Surrogate-model predictions

| crystal | method | remark | result |
|---|---|---|---|
| Fm-3m K2PdCl6(111) on R-3m MgAl2Se4(0001) | estimated r2SCAN+rVV10 | - | work of interfacial separation 0.2 J/m2 |
| L12 HfIr3 (100)/rhombohedral NaHoS2 (10-11) junction | estimated r2SCAN+rVV10 | this method failed a lab check: work of separation | work of interfacial separation 2 J/m2 |
| Mg(0001) on TiSi(001) (FeB structure) | estimated r2SCAN+rVV10 | this method has passed no lab check, and failed one on pairs that react | work of separation (WoS) 1.7 J/m2 |
| cubic RbCaF3 (100)/orthorhombic Ba2PdF6 (100) junction | estimated r2SCAN+rVV10 | - | work of interfacial separation 0.9 J/m2 |
| R-3m NaLuS2(0001) on P-3m1 Tm2O2S(0001) | estimated r2SCAN+rVV10 | - | work of interfacial separation 0.5 J/m2 |
| L12 ScRh3 (111)/cubic Ge (111) junction | estimated r2SCAN+rVV10 | this method failed a lab check: work of separation | work of interfacial separation 2.8 J/m2 |
| cubic V3Sb (110)/hexagonal WC (10-10) junction | estimated r2SCAN+rVV10 | - | work of interfacial separation 5.6 J/m2 |
| orthorhombic Ni3B (010)/fcc Ni (100) junction | estimated r2SCAN+rVV10 | - | work of interfacial separation 4.4 J/m2 |
| rhombohedral Ni3C (10-14)/cubic Ge (110) junction | estimated r2SCAN+rVV10 | this method failed a lab check: work of separation | work of interfacial separation 3.8 J/m2 |
| Pm-3m YbHg(110) on R-3c LaAlO3(11-20) | estimated r2SCAN+rVV10 | this method failed a lab check: work of separation | work of interfacial separation 1.5 J/m2 |
| rock-salt InTe (111)/hexagonal WB2 (0001) junction | estimated r2SCAN+rVV10 | - | work of interfacial separation 2.4 J/m2 |
| orthorhombic La2TiO5 (001)/tetragonal SnO (001) junction | estimated r2SCAN+rVV10 | - | work of interfacial separation 0.5 J/m2 |
| orthorhombic Nb5B6 (010)/hcp Os (0001) junction | estimated r2SCAN+rVV10 | - | work of interfacial separation 5.3 J/m2 |
| trigonal IrGe4 (10-10)/cubic CoSi2 (111) junction | estimated r2SCAN+rVV10 | - | work of interfacial separation 2.5 J/m2 |
| Im-3m Nb(100) on Fm-3m NbC(100) | estimated r2SCAN+rVV10 | - | work of interfacial separation 4.8 J/m2 |
| R-3m PtTe(0001) on C2/m As2Te3(100) | estimated r2SCAN+rVV10 | this method failed a lab check: work of separation | work of interfacial separation 0.3 J/m2 |
| orthorhombic MgB4 (001)/chalcopyrite MgGeAs2 (110) junction | estimated r2SCAN+rVV10 | - | work of interfacial separation 1.6 J/m2 |
| cubic Ir (110)/cubic LaPb3 (110) junction | estimated r2SCAN+rVV10 | - | work of interfacial separation 3.4 J/m2 |
| δ-Ni2Si (100)/cubic SrHg (110) junction | estimated r2SCAN+rVV10 | - | work of interfacial separation 2.3 J/m2 |
| I41/amd HfSiO4(100) on P63/mmc MoSe2(0001) | estimated r2SCAN+rVV10 | - | work of interfacial separation 0.4 J/m2 |
| L12 VIr3 (110)/monoclinic Y2MoO6 (010) junction | estimated r2SCAN+rVV10 | this method failed a lab check: work of separation | work of interfacial separation 2.3 J/m2 |
| cubic ZrN (100)/tetragonal CrO2 (100) junction | estimated r2SCAN+rVV10 | - | work of interfacial separation 3.3 J/m2 |
| Im-3m W(111) on P-3m1 BaMg2As2(0001) | estimated r2SCAN+rVV10 | this method failed a lab check: work of separation | work of interfacial separation 2.8 J/m2 |
| cubic NbO (100)/trigonal CaMg2N2 (0001) junction | estimated r2SCAN+rVV10 | this method failed a lab check: work of separation | work of interfacial separation 1.7 J/m2 |